A fitted model's guesses for possibly hypothetical materials

[ML-r2SCAN+rVV10 with HSE06 band edges] Pnma SrCaSi(100) on R-3c Cr2O3(10-11): valence offset (film less substrate) = 2.53 eV
[ML-r2SCAN+rVV10 with HSE06 band edges] Ag3PS4(010) [Pmn2_1] grown on Bi2GeO5(100) [Cmc2_1]: valence offset (film less substrate) = 1.96 eV
[ML-r2SCAN+rVV10 with HSE06 band edges] PbTiO3(110) [Pm-3m] grown on Ca2Ga2O5(010) [Ima2]: valence offset (film less substrate) = 0.42 eV
[ML-r2SCAN+rVV10 with HSE06 band edges] PbTiO3(100) [Pm-3m] grown on ZnAl2O4(100) [Fd-3m]: valence offset (film less substrate) = 1.88 eV
[ML-r2SCAN+rVV10 with HSE06 band edges] P-3m1 CaMg2N2(10-11) on P42/mnm SnO2(110): valence offset (film less substrate) = 2.88 eV
[ML-r2SCAN+rVV10 with HSE06 band edges] BaO2(001) [I4/mmm] grown on CdS(110) [F-43m]: valence offset (film less substrate) = 0.19 eV
[ML-r2SCAN+rVV10 with HSE06 band edges] I-42m Cu2CdSnTe4(001) on R-3m RbHoS2(11-20), fit 2 (remark: 4f levels left out): valence offset (film less substrate) = 1.37 eV
[ML-r2SCAN+rVV10 with HSE06 band edges] R-3 ScCl3(0001) on I4/mcm LiC3(001): valence offset (film less substrate) = -3.60 eV
[ML-r2SCAN+rVV10 with HSE06 band edges] ZnTiO3(10-14) [R-3] grown on GeSe(100) [Pnma]: valence offset (film less substrate) = -3.22 eV
[ML-r2SCAN+rVV10 with HSE06 band edges] La2Hf2O7(110) [Fd-3m] grown on MgGeP2(001) [I-42d]: valence offset (film less substrate) = -2.64 eV
[ML-r2SCAN+rVV10 with HSE06 band edges] SrZrO3(100) [Pm-3m] grown on Ge2ON2(110) [Cmc2_1]: valence offset (film less substrate) = 0.29 eV
[ML-r2SCAN+rVV10 with HSE06 band edges] Al5C3N(0001) [P6_3/mmc] grown on AlGaAs2(100) [P-4m2] [zincblende (110)], coincidence cell 4: valence offset (film less substrate) = -0.36 eV